According to ML-DFT-r2SCAN, Ba<sub>3</sub>NiPtO<sub>6</sub> (C2/c, #15) has an energy separation to the next valence band of the same spin of 0.01 eV.

According to ML-r²SCAN+U, Ba<sub>3</sub>FeCo<sub>3</sub>MoO<sub>12</sub> (P2/m, #10) has an energy separation to the next valence band of the same spin of 0.02 eV.

According to ML-r²SCAN+rVV10, CaNpO<sub>2</sub>(BiO<sub>3</sub>)<sub>2</sub> (C2/m, #12) has an energy separation to the next valence band of the same spin of 0.24 eV.

According to ML-r²SCAN+U, Co<sub>3</sub>OF<sub>5</sub> (I422, #97) has an energy separation to the next valence band of the same spin of 0.01 eV.